ML-r²SCAN+U gives Cu2FeV3(TiO4)6 [P1] a bulk modulus of 163 GPa.
ML-r²SCAN+rVV10 predicts that AgLa₃Se₇Si [P1̄, No. 2] has a bulk modulus of 56 GPa.
ML-r2SCAN meta-GGA gives W2RhPt3 [Pmmm] a bulk modulus of 311 GPa.
ML-r²SCAN+rVV10 gives BH12C10SN9 [Cc] a bulk modulus of 13 GPa.
ML-r²SCAN+U gives Cu₂Gd₂O₉Si₂ [I4/mmm, No. 139] a bulk modulus of 148 GPa.
ML-r2SCAN meta-GGA predicts that AuNSc₃ [R3̄c, No. 167] has a bulk modulus of 128 GPa.
ML-r2SCAN meta-GGA predicts that AlScTe₃ [Cmc2₁, No. 36] has a bulk modulus of 21 GPa.
ML-r2SCAN meta-GGA gives GaN₄Sc₂ [Fd3̄m, No. 227] a bulk modulus of 191 GPa.